Estimates, from a fitted model

For each compound: ML-estimated elastic stiffness constant C44 [GPa]; ML-estimated thermal conductivity κ [W/(m K)]; ML-estimated atomic volume Ω [Å³]; ML-estimated melting temperature T_m [K]; ML-estimated formation enthalpy per atom [eV/atom]
CS: 1.3 7.1 24.1 217 0.37
Pd0.15Si0.85: 51 16 17.19 1086 -0.13
F2 (P63/mmc): 1.3 2.5 15.11 76.5 -0.22
Al2Ca3Si3S12: 28 1.8 21.2 1289 -1.48
K0.9Na0.1N3: 9 1.9 16.45 627 0.00
F3KSr: 17 3.2 18.83 1372 -3.69
SnTi (Fm-3m): 51 4.5 20.4 1599 -0.43
Ag2AlMn: 67 45 16.26 1219 -0.09
Ag0.92Ge0.08: 35 69 16.99 1008 0.02
CeK8S6: 12 1.5 30.7 1203 -1.55
Mn2.43Fe0.47Ca0.12Al1.68Ga0.3Si3O12: 90 3.9 9.89 1665 -2.88
TiFeCl6: 11 1.1 23.7 596 -1.50
FMn2: 56 7.5 12.96 1455 -1.32
Cs3Ta0.75Bi0.25O8 (I-42m): 8 0.8 19.41 935 -1.46
Tl3SbSe3: 9 0.32 29.5 624 -0.35
TaHO3: 90 5.2 9.78 1425 -2.47
NaBaF3: 29 2.7 15.58 1278 -3.71
Cs0.98Rb0.02: 1.3 22 111.0 294 -0.09
ZnTl2F4: 14 0.8 17.02 734 -2.14
Cs3TmFeO4: 14 1.0 21.9 1269 -2.22
Cs3LiS2O8: 13 1.0 17.86 1006 -2.13
Ba0.99Mg0.01BrF: 21 1.4 25.2 1227 -3.47
Sr0.75Ba1.25NaReO6: 44 1.6 14.03 1732 -2.51
K0.98SiSr0.02: 10 1.2 31.5 876 -0.15
LaO: 54 43 17.13 2674 -3.13
Rb2SeBr6: 9 0.56 32.4 875 -1.03
Al0.24V0.56Mg6.32Mo0.88 (Pm-3m): 37 5.8 20.8 1032 0.02
GePb3F8: 17 0.76 15.72 844 -2.35
Ag0.25Rh0.75In3: 35 9 22.1 873 -0.29
In0.9Pb0.1: 9 32 26.3 415 -0.05
MnSi2: 120 10 12.21 1498 -0.28
EuV10B18: 190 39 8.77 2769 -0.71